These calculated values have been blurred a little, so none is exact.

With exchange and correlation described by approximate r2SCAN+rVV10 with HSE06 band edges, the valence band step from WS₂ to Cu₂WS₄ for WS₂/Cu₂WS₄ bilayer (remark: this method failed a lab check: barrier for holes) is -0.58 eV.
Property: work of separation (WoS); system: Tl (0001) on a TaC (001) substrate; approximate r2SCAN+rVV10 value: about 0.3 J/m2.
According to approximate hybrid DFT (HSE06), the binding energy (positive means attraction) for neutral pair from neutral constituents for the nitrogen-hafnium pair (N_{O}–Hf_{La}) in hexagonal La₂O₃ (remark: a level of Hf_La(0) may be missing) equals about 2.5 eV.
Checked the approximate hybrid DFT (HSE06) binding energy (positive means attraction) for Fermi level at the conduction band minimum for the antimony–vacancy pair (V_{Si}–Sb_{Si}) in Si (remark: the host may rearrange around v_Si(-2)) and got 2.07 eV.
